Estimates, from a fitted model

ML-estimated bandgap [electron volts]:
Y4Bi3S10 = 1.29
LiCd2GaS4 = 3.16
Y0.96Sc0.04N = 1.74
Ba0.02Mn1.98FeWO6 = 1.85
Rb4P3Pd3Se0.6S11.4 = 1.85
Sr1.74La0.26FeSbO6 = 2.25
Nd2Hf0.5Sn1.5O7 [#227] = 4.61
MgSnAs2 [#122] = 1.12
Sn0.15Te0.2Pb0.85Se0.8 = 0.11
K2VAgTeO7 = 2.34
Hg0.24Zn2.76S2Se = 2.62
InCl3 = 5.10
HfC2Se5 = 1.73
K0.2Rb0.8LiSe [#129] = 3.14
SrLi2GeSe4 = 2.54
ZnMgF4 = 9.27